Predictions of a model fitted to DFT for real and hypothetical materials (not calculations).

We ran ML-r²SCAN+U on Zn2CrV3O8 [R-3] and found that its phonon contribution to the Helmholtz free energy (T = 1000 K) is -182 meV/atom.
When TiCu2Si5Ni2O15 [Pc, no. 7] is calculated with ML-r²SCAN+U and HSE06, the birefringence is 0.07.
When Ge3S5 [Cmc2_1, no. 36] is calculated with ML-r²SCAN+rVV10, the phonon contribution to the Helmholtz free energy (T = 1000 K) is -354 meV/atom.
We ran ML-r²SCAN+rVV10 shifted to the HSE06 gap on B6H6C2BrCl3O [P-1, no. 2] and found that its n(589 nm) is 1.8.